Surrogate-model predictions

4H-carborundum (space group P6₃mc, No. 186), P_Si-Ag_C complex by estimated HSE06 hybrid DFT (remark: shallow levels aren't counted) → acceptor ionization energy (-1/0) 1.71 eV
monoclinic ZrO2 (space group P21/c), In on Zr's site next to N on O's site by surrogate HSE06 hybrid DFT → pair binding energy ((In_Zr-N_O)[-2] formed from In_Zr[-1] + N_O[-1], energy cost of separating the pair) -0.17 eV
A-type lanthanum sesquioxide, Mnᵢ-P_La complex by surrogate HSE06 hybrid DFT (remark: shallow levels aren't counted) → trap level E_t − E_v (+6/+7) 0.76 eV
alpha-quartz SiO2 (space group P3221), F on O's site next to Fe on Si's site by estimated HSE06 hybrid DFT → pair binding energy (neutral pair from neutral constituents, energy cost of separating the pair) 5.48 eV
monoclinic hafnium(IV) oxide, Oᵢ-Te_O complex by estimated HSE06 hybrid DFT → pair binding energy ((Te_O-Oᵢ)[+6] formed from Te_O[+6] + Oᵢ[0], energy cost of separating the pair) 3 eV
HfZrO4 (space group Pc), Al on Zr's site next to Sr on Hf's site, an ordered alloy by ML-predicted HSE06 hybrid DFT → pair binding energy ((Al_Zr-Sr_Hf)[-1] formed from Al_Zr[-1] + Sr_Hf[0], energy cost of separating the pair) 1.31 eV
diamond cubic Si (space group Fd-3m), Pt on Si's site next to interstitial Mn by ML-HSE06 hybrid DFT → pair binding energy (Fermi level in the middle of the gap, energy cost of separating the pair) 1.27 eV
corundum (aluminum(III) oxide), V_O-Sr_Al complex by estimated HSE06 hybrid DFT → pair binding energy (neutral pair from neutral constituents, energy cost of separating the pair) 5.14 eV
gallium monoarsenide (space group F4̄3m, No. 216), diffusion of the Cl_As-V_As complex, zinc-blende, 1+ charge state by surrogate r2SCAN meta-GGA → migration barrier 2.66 eV
hexagonal boron nitride, Sn_B-Be_B complex by ML-HSE06 hybrid DFT → pair binding energy ((Be_B-Sn_B)[0] formed from Be_B[-1] + Sn_B[+1], energy cost of separating the pair) 1.16 eV
germanium (space group Fd3̄m, No. 227), Siᵢ migration, diamond-cubic, neutral charge state by surrogate r2SCAN meta-GGA → migration barrier 0.56 eV